{"formula": "W3Mo2N10", "sg": "No. 107", "case": "S_N", "xc": "an ML model of the study of a defect (r2SCAN, against HSE06's band edges)", "remark": "further charges may be stable", "E_f(defect) at EF = (EV + EC)/2 for the most favorable chemical potentials [eV]": 1.24}
{"formula": "Al3GaN4", "sg": "No. 6", "case": "C_N, Δμ at the growth limit of lowest defect ΔHf", "xc": "ML-r2SCAN with HSE06 band edges", "remark": "further charges may be stable", "ΔHf (EF = E_VBM + Eg/2) [eV]": 2.73}
{"formula": "GeSe2O6", "sg": "No. 14", "case": "Mn_Ge, Δμ at the growth limit of lowest defect ΔHf", "xc": "ML-r2SCAN with HSE06 band edges", "remark": "further charges may be stable", "ΔHf (EF = E_VBM + Eg/2) [eV]": 0.22}
{"formula": "B", "sg": "R-3m", "case": "Al on B's site, in the growth that favours it most", "xc": "ML-r2SCAN with HSE06 band edges", "remark": "further charges may be stable", "ΔHf (EF = E_VBM + Eg/2) [eV]": 2.24}
{"formula": "WTaNaSi4O14", "sg": "No. 9", "case": "Va_O, Δμ at the growth limit of lowest defect ΔHf", "xc": "ML-r2SCAN with HSE06 band edges", "remark": "further charges may be stable", "ΔHf (EF = E_VBM + Eg/2) [eV]": 0.05}
{"formula": "ZnGaSe2", "sg": "Pm", "case": "Br on Se's site, in the growth that favours it most", "xc": "ML-r2SCAN+rVV10 with HSE06 band edges", "remark": "further charges may be stable", "ΔHf (EF = E_VBM + Eg/2) [eV]": 0.75}
{"formula": "Ge2As2S7", "sg": "No. 14", "case": "Va_S, Δμ at the growth limit of lowest defect ΔHf", "xc": "ML-r2SCAN+rVV10 with HSE06 band edges", "remark": "further charges may be stable", "ΔHf (EF = E_VBM + Eg/2) [eV]": 0.82}
{"formula": "Cr7Sr8TeO32", "sg": "No. 1", "case": "O_i, Δμ at the growth limit of lowest defect ΔHf", "xc": "ML-r2SCAN with HSE06 band edges", "remark": "further charges may be stable", "ΔHf (EF = E_VBM + Eg/2) [eV]": 2.22}